Values estimated by a neural network for possibly hypothetical materials

| compound | functional | remark | W_sep (unrelaxed) [J/m^2] |
|---|---|---|---|
| CoV on amorphous HfO2 with 2 O/nm² between them | ML-r2SCAN | a learned potential made the glass | 3.1 |
| crystalline Hf3Al electrode on ZrO2 | ML-r2SCAN | a learned potential made the glass | 4.4 |